These calculated values have been blurred a little, so none is exact

Within approximate HSE, the F_O–V_O pair in cubic Y2O3 is found to have a (+2/+1) charge transition level above the VBM of 3.59 eV.
Within approximate HSE, the V_C–V_Si pair in 4H-SiC (P6_3mc, hexagonal) (remark: v_Si(-4) may not be converged; v_Si can rearrange into a lower defect) is found to have a binding energy Eb (EF at the CBM, energy cost of separating the pair) of 2.5 eV.
Within approximate r²SCAN, Ni migration by the interstitial mechanism in AlN (P63mc) (wurtzite, charge +2, unpaired electrons: 2) is found to have a migration energy in the (0 0 1) plane of 2.07 eV.
La on Hf's site next to N on O's site in monoclinic HfO2 (P21/c) was studied in approximate HSE (remark: La_Hf–N_O(0) has rearranged away from the named sites; the host may rearrange around La_Hf–N_O(0)), where its binding energy Eb (La_Hf′ + N_O• -> (La_Hf–N_O)×, energy cost of separating the pair) equals 0.82 eV.
Within approximate HSE, the La_Hf–Ti_Hf pair in zircon-type HfSiO4 is found to have a binding energy Eb (EF at midgap, energy cost of separating the pair) of 0.17 eV.
P migration by the vacancy mechanism in AlAs (F-43m) (zinc-blende, on As's site, paired with a vacancy of As, charge +1) was studied in approximate r²SCAN (remark: The lowest form's or the saddle's largest moves, in the smaller cell and then in HSE06, add up to over 0.8 Å, so HSE06's value is less sure), where its migration barrier in all three dimensions equals 2.31 eV.
The Al_Si–H_i pair in Si2N2O (Cmc2_1, orthorhombic) was studied in approximate HSE, where its (0/-2) charge transition level above the VBM equals 4.39 eV.
The La_Al–V_Al pair in sapphire (Al2O3) was studied in approximate HSE (remark: La_Al–v_Al(+2) can rearrange into a lower defect; the host may rearrange around La_Al–v_Al(+2); La_Al–v_Al can rearrange into a lower defect; the host may rearrange around v_Al(+1); v_Al can rearrange into a lower defect), where its binding energy Eb (La_Al• + V_Al• -> (La_Al–V_Al)••, energy cost of separating the pair) equals 1.6 eV.
Within approximate HSE, F on S's site next to W on Mo's site in 2H-MoS2 (P63/mmc) is found to have a (+1/0) charge transition level above the VBM of 0.37 eV.
Within approximate HSE, the Ge_Ga–Sn_Ga pair in monoclinic Ga2O3 is found to have a binding energy Eb (EF at midgap, energy cost of separating the pair) of -0.1 eV.
Within approximate HSE, the Si_Hf–V_Hf pair in ordered Hf0.5Zr0.5O2 (Pc, monoclinic) (an ordered alloy) (remark: Si_Hf–v_Hf(-4) may not be converged; v_Hf can rearrange into a lower defect) is found to have a binding energy Eb (Si_Hf× + V_Hf′′′′ -> (Si_Hf–V_Hf)′′′′, energy cost of separating the pair) of 1.59 eV.
The Ca_Ga–V_Ga pair in hexagonal GaN was studied in approximate HSE (remark: Ca_Ga–v_Ga(+2) can rearrange into a lower defect; the host may rearrange around Ca_Ga–v_Ga(+2); Ca_Ga–v_Ga can rearrange into a lower defect), where its binding energy Eb (Ca_Ga• + V_Ga• -> (Ca_Ga–V_Ga)••, energy cost of separating the pair) equals 2.66 eV.
The B_N–Mg_B pair in h-BN (P6_3/mmc, hexagonal) was studied in approximate HSE (remark: B_N–Mg_B(-3) has rearranged away from the named sites; B_N–Mg_B(-3) may not be converged), where its (-1/-3) charge transition level above the VBM equals 5.43 eV.
Within approximate r²SCAN, Mg migration by the interstitial mechanism in GeO2 (P42/mnm) (rutile, charge +2) is found to have a migration barrier along [0 0 1] of 0.32 eV.
Within approximate HSE, Ge on Zr's site next to interstitial F in monoclinic ZrO2 (P21/c) (remark: Ge_Zr–F_i(+2) can rearrange into a lower defect; Ge_Zr–F_i can rearrange into a lower defect; the host may rearrange around Ge_Zr–F_i(+2)) is found to have a (+2/0) charge transition level below the CBM of 4.84 eV.
Within approximate HSE, the Ga_Si–F_i pair in zinc-blende Si0.5Ge0.5 (F-43m, cubic) (an ordered alloy) (remark: Ga_Si–F_i(0) can rearrange into a lower defect; Ga_Si–F_i can rearrange into a lower defect; F_i(+1) can rearrange into a lower defect; F_i can rearrange into a lower defect) is found to have a binding energy Eb (EF at the VBM, energy cost of separating the pair) of 0.54 eV.
The F_O–V_Sn pair in rutile SnO2 (P4_2/mnm, tetragonal) was studied in approximate HSE (remark: the host may rearrange around F_O–v_Sn(+1); the host may rearrange around F_O–v_Sn(0); F_O–v_Sn can rearrange into a lower defect), where its (+1/0) charge transition level below the CBM equals 1.3 eV.
Within approximate HSE, the C_Si–V_Si pair in alpha-quartz SiO2 (P3_221, trigonal) (remark: C_Si–v_Si(-2) has rearranged away from the named sites; the host may rearrange around C_Si–v_Si(-2); C_Si–v_Si(-2) may not be converged; C_Si–v_Si can rearrange into a lower defect; the host may rearrange around v_Si(-2)) is found to have a binding energy Eb (C_Si× + V_Si′′ -> (C_Si–V_Si)′′, energy cost of separating the pair) of 1.11 eV.
Within approximate r²SCAN, migration of the Cu_Zn–V_Zn pair in zinc-blende ZnTe (q = -3) (remark: The guest and the vacancy have formal charges of one sign, so they may repel, and be kept together only by the definition) is found to have a migration barrier in all three dimensions of 1.44 eV.
Within approximate HSE, the Au_Si–S_Si pair in c-Si is found to have a binding energy Eb (Au_Si′ + S_Si• -> (Au_Si–S_Si)×, energy cost of separating the pair) of 1.34 eV.
The N_P–V_P pair in zinc-blende GaP (F-43m, cubic) was studied in approximate HSE (remark: N_P–v_P can rearrange into a lower defect; v_P can rearrange into a lower defect), where its binding energy Eb (neutral pair from neutral constituents, energy cost of separating the pair) equals 0.14 eV.
Within approximate HSE, a vacancy of Te next to a vacancy of Te in zinc-blende CdTe (F-43m) is found to have a (+4/+2) charge transition level above the VBM of -0.27 eV.
O on Se's site next to interstitial H in 2H-WSe2 (P63/mmc) was studied in approximate HSE, where its binding energy Eb (O_Se× + H_i× -> (O_Se–H_i)×, energy cost of separating the pair) equals 0.12 eV.
Within approximate r²SCAN, Au diffusing interstitially in fluorite-type CaF2 (q = +1) is found to have a migration barrier in all three dimensions of 1.32 eV.
Within approximate HSE, the Al_Zn–V_Zn pair in zinc-blende ZnS (F-43m, cubic) (remark: the host may rearrange around Al_Zn–v_Zn(+1)) is found to have a binding energy Eb (Al_Zn• + V_Zn× -> (Al_Zn–V_Zn)•, energy cost of separating the pair) of 0.19 eV.